Machine-learning estimates, not calculations

| Compound | Method | Remark | Result |
|---|---|---|---|
| hexagonal CuS(0001) grown on orthorhombic MoO3(100) | ML-r2SCAN+rVV10 | this method failed a lab check: work of separation | work of interfacial separation 0.74 J/m2 |
| In(101) coating on fluorite-type BaF2(110) | ML-r2SCAN+rVV10 | this method failed a lab check: a work of adhesion's change between two substrates | work of separation (WoS) 0.35 J/m2 |
| cubic YZn(110) grown on monoclinic MgWO4(110) | ML-r2SCAN+rVV10 | this method failed a lab check: work of separation | work of interfacial separation 2.2 J/m2 |
| orthorhombic LaAsTe(101) grown on hexagonal SrAgP(10-10) | ML-r2SCAN+rVV10 | - | work of interfacial separation 0.66 J/m2 |
| palmierite-type Ba3P2O8(0001) grown on aragonite-type NdBO3(100) | ML-r2SCAN+rVV10 | - | work of interfacial separation 0.67 J/m2 |
| P-3m1 TiTe2(0001) on P-3m1 Ta2C(0001) | ML-r2SCAN+rVV10 | - | work of interfacial separation 1.84 J/m2 |
| rhombohedral ZnGeO3(0001) grown on trigonal Ag2BaS2(0001) | ML-r2SCAN+rVV10 | - | work of interfacial separation 0.84 J/m2 |
| α-B6O(01-12) grown on orthorhombic Bi2TeO6(010) | ML-r2SCAN+rVV10 | - | work of interfacial separation 3.42 J/m2 |
| fcc Co(100) grown on hexagonal SrPd5(0001) | ML-r2SCAN+rVV10 | - | work of interfacial separation 3.51 J/m2 |
| cubic CdTe(110) grown on orthorhombic Sb2Se3(100) | ML-r2SCAN+rVV10 | - | work of interfacial separation 0.21 J/m2 |
| trigonal Pr2O2S(0001) grown on rock-salt LiF(100) | ML-r2SCAN+rVV10 | - | work of interfacial separation 0.48 J/m2 |
| rhombohedral Ti2O3(11-20) grown on tetragonal MgH2(100) | ML-r2SCAN+rVV10 | this method failed a lab check: work of separation | work of interfacial separation 2.17 J/m2 |
| C2/m Ta2Te3(20-1) on Fd-3m LaRh2(111) | ML-r2SCAN+rVV10 | - | work of interfacial separation 1.49 J/m2 |
| P-3m1 SiTe2(10-10) on Pm-3m TbMg(110) | ML-r2SCAN+rVV10 | - | work of interfacial separation 1.95 J/m2 |
| fluorite-type PrH2(110) grown on cubic LaSn3(110) | ML-r2SCAN+rVV10 | - | work of interfacial separation 1.33 J/m2 |
| zinc-blende ZnTe(110) grown on tetragonal CdZnTe2(001) [zincblende (100)] | ML-r2SCAN+rVV10 | - | work of interfacial separation 0.24 J/m2 |
| Ibam Ba2ZnSb2(010) on P-421m BaSe3(100) | ML-r2SCAN+rVV10 | - | work of interfacial separation 0.73 J/m2 |
| P63/mmc NiSb(0001) on P4/mmm CuAu(110) | ML-r2SCAN+rVV10 | - | work of interfacial separation 2.85 J/m2 |
| tetragonal Ta2Ni(110) grown on monoclinic MgGeO3(110) | ML-r2SCAN+rVV10 | this method failed a lab check: work of separation | work of interfacial separation 2.41 J/m2 |
| fcc Pb(111) grown on trigonal SrMg2N2(10-11) | ML-r2SCAN+rVV10 | this method failed a lab check: work of separation | work of interfacial separation 0.71 J/m2 |
| P63/mmc Ru(10-10) on P-421c Pd4Se(100) | ML-r2SCAN+rVV10 | - | work of interfacial separation 4.2 J/m2 |
| loellingite FeAs2(010) grown on orthorhombic P(010) | ML-r2SCAN+rVV10 | - | work of interfacial separation 0.33 J/m2 |
| CsCl-type PrCd(110) grown on tetragonal CoSn2(100) | ML-r2SCAN+rVV10 | - | work of interfacial separation 1.87 J/m2 |
| hexagonal Ti(10-11) grown on tetragonal NbAs(001) | ML-r2SCAN+rVV10 | - | work of interfacial separation 4.51 J/m2 |